Approximate values: calculated results with some random noise added.

The approximate r2SCAN meta-GGA functional places the ΔE$_{seg}$ (Si$_{0.5}$Ge$_{0.5}$ bulk → interface) for aluminum replacing germanium or silicon at the interface of Si$_{0.5}$Ge$_{0.5}$ grown on (001)-oriented germanium (1.55×10¹⁴ per cm²) (remark: the alloy is an ordered stand-in) at -0.25 eV.
For the ΔE$_{seg}$ (In$_{0.5}$Ga$_{0.5}$As bulk → interface) for In$_{0.5}$Al$_{0.5}$As on In$_{0.5}$Ga$_{0.5}$As(001) with Cl incorporated interstitially at the interface (1.44×10¹⁴ per cm²), the approximate HSE06 hybrid DFT value is about -0.1 eV.
Property: ΔE$_{seg}$ (GaAs bulk → interface); system: Sc in place of Al or Ga at the interface of AlAs on GaAs(001) (0.78×10¹⁴ per cm²); approximate r2SCAN meta-GGA value: -0.12 eV.
According to approximate HSE06 hybrid DFT, the segregation energy from bulk Ge for Li_i at the GaAs/Ge(110) heterointerface (1.46×10¹⁴ per cm²) equals about 0.0 eV.
Result for Al$_{0.25}$Ga$_{0.75}$N on GaN(0001) with F incorporated interstitially at the interface (0.95×10¹⁴ per cm²), approximate r2SCAN meta-GGA level, ΔE$_{seg}$ (GaN bulk → interface): about -0.2 eV.
The approximate r2SCAN meta-GGA result for the ΔE$_{seg}$ (In$_{0.25}$Ga$_{0.75}$As bulk → interface) of Sb in place of As at the interface of In0.25Ga0.75As on GaAs(001) (1.56×10¹⁴ per cm²) is about -0.07 eV.
Property: ΔE$_{seg}$ (In$_{0.5}$Al$_{0.5}$As bulk → interface); system: Sb substituting for As or P at the In$_{0.5}$Al$_{0.5}$As/InP(001) interface (1.43×10¹⁴ per cm²); approximate HSE06 hybrid DFT value: -0.03 eV.
When Si$_{0.5}$Ge$_{0.5}$ on (110) Si with Te substitution for either Ge or Si at the interface (1.19×10¹⁴ per cm²) (remark: the alloy is an ordered stand-in) is treated with approximate r2SCAN meta-GGA, the ΔE$_{seg}$ (Si$_{0.5}$Ge$_{0.5}$ bulk → interface) is about 0.04 eV.
With exchange and correlation described by approximate HSE06 hybrid DFT, the ΔE$_{seg}$ (GaAs bulk → interface) for Fe substituting for Al or Ga at the AlAs/GaAs(001) interface (1.56×10¹⁴ per cm²) is about -0.01 eV.
Within approximate r2SCAN meta-GGA, the ΔE$_{seg}$ (Al$_{0.25}$Ga$_{0.75}$As bulk → interface) for the Al$_{0.25}$Ga$_{0.75}$As/GaAs(001) heterostructure with an interfacial As atom replaced by C (1.56×10¹⁴ per cm²) comes to -0.1 eV.
Property: ΔE$_{seg}$ (In$_{0.5}$Ga$_{0.5}$As bulk → interface); system: the In$_{0.5}$Al$_{0.5}$As/In$_{0.5}$Ga$_{0.5}$As(001) heterostructure with an interfacial As atom replaced by Se (1.44×10¹⁴ per cm²); approximate r2SCAN meta-GGA value: 0.14 eV.
For the AlAs/GaAs(001) heterostructure with an interfacial As atom replaced by C (0.78×10¹⁴ per cm²), approximate r2SCAN meta-GGA gives the ΔE$_{seg}$ (AlAs bulk → interface) as -0.2 eV.
With approximate r2SCAN meta-GGA, the segregation energy from bulk Si for Cl as an interstitial at the interface of Si0.5Ge0.5 on Si(111) (1.95×10¹⁴ per cm²) (remark: the alloy is an ordered stand-in) is -0.23 eV.
